Approximate values from a learned model for materials that may not exist (not first-principles results):

C49-structured hafnium disilicide (111) covered by Cu<sub>3</sub>Au(111) by ML-r2SCAN+rVV10 (remark: this method failed a lab check) → work of separation 2.5 J/m²
NbCo<sub>2</sub>As [P4/nmm, no. 129] by ML-r²SCAN → bulk modulus 166 GPa
Sc<sub>4</sub>Co<sub>2</sub>Rh(0001) [R-3m, no. 166] by ML-r²SCAN → surface energy 1.2 J/m2
Hf<sub>4</sub>CoCu [P4/mmm, no. 123] by ML-r²SCAN → plasma frequency 3.4 eV
AgGa<sub>4</sub>Al<sub>4</sub> [Pnma, no. 62] by ML-r²SCAN → plasma frequency 7.2 eV
melt-quenched amorphous Sb<sub>48</sub>Te<sub>34</sub>Se<sub>18</sub> (at.%) by ML-r2SCAN+rVV10 (remark: a learned potential made the glass) → formation energy 0.0 eV/atom
strontium yttrium oxide (001) [Pnma]/cuprous oxide (110) [Pn-3m] heterointerface, lattice match 2 by ML-r2SCAN+rVV10 with HSE06 band edges → valence offset (film less substrate) -2.0 eV
perrhenic anhydride (Re<sub>2</sub>O<sub>7</sub>) [P2<sub>1</sub>/c, no. 14] by ML-HSE → electronic permittivity 3.3
W<sub>2</sub>V<sub>2</sub>O<sub>5</sub>(SeO<sub>3</sub>)<sub>2</sub> [P-1, no. 2] by ML-r2SCAN+U → formation energy -1.9 eV/atom
silver(111)/1L-ZrNCl contact by ML-r2SCAN+rVV10 with HSE06 band edges (remark: this method failed a lab check) → electron barrier 0.1 eV
melt-quenched amorphous (SiO<sub>2</sub>)<sub>0.639</sub>(La<sub>2</sub>O<sub>3</sub>)<sub>0.183</sub>(ZrO<sub>2</sub>)<sub>0.178</sub> by ML-r2SCAN+rVV10 (remark: a learned potential made the glass) → Young's modulus 79 GPa
Sr<sub>4</sub>TaIn<sub>3</sub>N<sub>8</sub> [P-1, no. 2] by ML-r²SCAN → electron effective mass 0.5 m_e
gallium oxide (01−12) (corundum type) covered by iridium(001) by ML-r2SCAN+rVV10 with HSE06 band edges → electron barrier 1.6 eV
LiAlSn<sub>2</sub>V<sub>2</sub>O<sub>8</sub> [Imm2, no. 44] by ML-r2SCAN+U → formation energy -2.3 eV/atom
amorphous Bi55Zr45 oxide by ML-r2SCAN+rVV10 (remark: a learned potential made the glass) → formation energy -2.5 eV/atom
Os<sub>2</sub>FeAl [P-3m1, no. 164] by ML-r²SCAN → bulk modulus 260 GPa